Estimates for ideal, clean interfaces

Within ML-r2SCAN+rVV10, the tetragonal Nb4N5 (001)/monoclinic NbAs2 (20-1) interface is found to have a work of separation W_sep of 1.4 J/m².

P63/mmc Co(0001) on C2/m In2Ge2O7(010) was studied in ML-r2SCAN+rVV10 (remark: this method failed a lab check: work of separation), where its work of separation W_sep equals 1.5 J/m².

Within ML-r2SCAN+rVV10, the rhombohedral ZrCl2 (0001)/δ-ZnCl2 (110) interface is found to have a work of separation W_sep of 0.2 J/m².

the orthorhombic YSi (111)/monoclinic ZrSe3 (001) interface was studied in ML-r2SCAN+rVV10 (remark: this method failed a lab check: work of separation), where its work of separation W_sep equals 1.1 J/m².

Within ML-r2SCAN+rVV10, the tetragonal Sn (110)/cubic TiW (100) [bcc (100)] interface is found to have a work of separation W_sep of 3.1 J/m².

Within ML-r2SCAN+rVV10, Fm-3m Cu(110) on I4/mmm Sr3Ti2O7(001) (remark: this method failed a lab check: work of separation) is found to have a work of separation W_sep of 1 J/m².

the monoclinic Cu2SiSe3 (010)/cubic InSb (100) interface was studied in ML-r2SCAN+rVV10, where its work of separation W_sep equals 0.5 J/m².

Within ML-r2SCAN+rVV10, the trigonal Sb2Te (0001)/C15 YNi2 (111) interface is found to have a work of separation W_sep of 2.6 J/m².

the fcc Al (100)/orthorhombic IrGe (001) interface was studied in ML-r2SCAN+rVV10, where its work of separation W_sep equals 3 J/m².

Within ML-r2SCAN+rVV10, I4/mcm Mo5Si3(110) on Pm-3m CoAl(110) is found to have a work of separation W_sep of 4 J/m².

Within ML-r2SCAN+rVV10, the η′-Cu6Sn5 (001)/cubic LiCl (100) interface (remark: this method failed a lab check: work of separation) is found to have a work of separation W_sep of 0.4 J/m².

Within ML-r2SCAN+rVV10, Pm-3m LaAlO3(110) on Pnma CaTiO3(100) is found to have a work of separation W_sep of 3.3 J/m².